crystal & space group & case & functional & specific surface energy [J/m2] \\
\hline
Ba4Ni3Si20 (barium nickel silicide) & R3c & (13-41) slab & ML-DFT (r2SCAN) & 0.9 \\
monosilane (010) & C2/c & - & ML-r²SCAN+rVV10 & 0.1 \\
Tl2LaSbS4 & C2 & (001) surface & ML-r²SCAN+rVV10 & 0.3 \\
TiAg10Te3S5 (11-20) & P63/mmc & - & ML-r²SCAN+rVV10 & 0.5 \\